These calculated values have been blurred a little, so none is exact.

The predicted segregation energy (from the interior of Ge) for the Si₀.₅Ge₀.₅/Ge(001) interface containing Br interstitials (impurity sheet density 0.78×10¹⁴ cm⁻²) (remark: the alloy is an ordered stand-in), using approximate r²SCAN, is about -0.12 eV.
This section concerns the interface of SrSn₀.₇₅Ti₀.₂₅O₃ with PbZrO₃, pseudomorphic on Sr₀.₅Ca₀.₅Hf₀.₂₅Sn₀.₇₅O₃(001) (remark: this method failed a lab check: barrier for electrons), whose electron barrier from the first layer into the second in approximate dielectric-dependent hybrid + spin-orbit coupling is about -0.70 eV.
The approximate r²SCAN prediction for the energy relative to the main interface site (in place of Si, in the second atomic layer of Si) of Al in place of Ge or Si at the interface of Si0.75Ge0.25 on Si(001) (1.69×10¹⁴ per cm²) (remark: the alloy is an ordered stand-in) is 0.16 eV.
Using approximate HSE, we find that the migration barrier (in all three dimensions) for Al migration by the interstitial mechanism in SrTiO3 (I4/mcm, tetragonal, charge +3) is about 0.51 eV.
For a system consisting of a (112̄3) GB in Ru with S inserted in interstice 1, the approximate LDA (VASP, on a learned potential's structure) segregation energy per defect is about -2.27 eV.
